Surrogate-model predictions for possibly hypothetical materials (not first-principles results).

Mg (0001)–WB (112) interface by ML-r²SCAN+rVV10 (remark: this method failed a lab check) => work of interfacial separation per unit area 2.4 J/m^2
Cr (110)–BaF2 (110) interface by ML-r²SCAN+rVV10 (remark: this method failed a lab check) => work of interfacial separation per unit area 0.6 J/m^2
Cd (0001)–NiSi2 (110) interface by ML-r²SCAN+rVV10 (remark: this method failed a lab check) => work of interfacial separation per unit area 1.2 J/m^2
CuAu (101)–N-ended tungsten carbide-structured TaN (0001) interface by ML-r²SCAN+rVV10 (remark: this method failed a lab check) => work of interfacial separation per unit area 2.2 J/m^2
Bi (0001)–ZnGa2O4 (001) interface by ML-r²SCAN+rVV10 (remark: this method failed a lab check) => work of interfacial separation per unit area 0.5 J/m^2
Al3Sc(111) on LaScO3(001) (orthorhombic perovskite structure) by ML-r²SCAN+rVV10 (remark: this method failed a lab check) => work of interfacial separation per unit area 1.4 J/m^2
Pd (111)–NiSi (210) interface by ML-r²SCAN+rVV10 (remark: this method failed a lab check) => work of interfacial separation per unit area 4.0 J/m^2
Rh (001)–Nb-ended NbB2 (0001) interface by ML-r²SCAN+rVV10 (remark: this method failed a lab check) => work of interfacial separation per unit area 6.3 J/m^2